Estimates for ideal, clean interfaces

formula  theory  remark  work of separation [J/m²]
Pt (001) in contact with M′-fergusonite-type YTaO4 (−111)  surrogate r2SCAN+rVV10  this method failed a lab check: a work of adhesion's change between two substrates  1.1
L12 ScRh3 (111)/fcc Rh (111) junction  surrogate r2SCAN+rVV10  -  5
cubic GaAs (100)/tetragonal Sr2TiO4 (001) junction  surrogate r2SCAN+rVV10  -  1.2
bcc Nb (100)/thortveitite-type In2Si2O7 (110) junction  surrogate r2SCAN+rVV10  this method failed a lab check: work of separation  2.9
zircon-type NbBO4 (100)/hexagonal LiO (0001) junction  surrogate r2SCAN+rVV10  -  1
α-W (100)/NaCl-type TbTe (100) junction  surrogate r2SCAN+rVV10  -  2.7
trigonal IrGe4 (0001)/kagome CoSn (0001) junction  surrogate r2SCAN+rVV10  -  3.2
cubic Ni3Ge (100)/orthorhombic BaBr2 (100) junction  surrogate r2SCAN+rVV10  this method failed a lab check: work of separation  1
orthorhombic Cs2P3 (001)/orthorhombic TcP3 (100) junction  surrogate r2SCAN+rVV10  -  0.4
R-3m Bi3Se4(0001) on P63/mmc Re(10-10)  surrogate r2SCAN+rVV10  -  2.7
cubic ScS (100)/cubic ScPt (110) junction  surrogate r2SCAN+rVV10  -  1.3
marcasite-type NiSb2 (010)/cubic HfN (100) junction  surrogate r2SCAN+rVV10  -  1.6
monoclinic Ni3Sn4 (20-1)/hexagonal ScTe (10-10) junction  surrogate r2SCAN+rVV10  -  1.1
orthorhombic Zr3AlN (001)/β′-TaRu (101) junction  surrogate r2SCAN+rVV10  -  3.7
tetragonal Ag2BaGeS4 (110)/triclinic In4Sn3O12 (100) junction  surrogate r2SCAN+rVV10  -  1.4
cubic V3Ge (100)/fcc Pt (111) junction  surrogate r2SCAN+rVV10  -  4.9